Estimates for ideal, clean interfaces

| formula | theory | remark | work of separation [J/m²] |
|---|---|---|---|
| iron carbide (010)/Cu3Al (100) interface | ML-estimated r2SCAN+rVV10 | - | 3.7 |
| Pd2Ge (11-21)/RuGa2 (111) interface | ML-estimated r2SCAN+rVV10 | this method failed a lab check: work of separation | 2.6 |
| ThRh3 (111)/nickel disilicide (111) interface | ML-estimated r2SCAN+rVV10 | - | 3.6 |
| platinum diselenide (0001)/titanium diantimonide (110) interface | ML-estimated r2SCAN+rVV10 | - | 0.7 |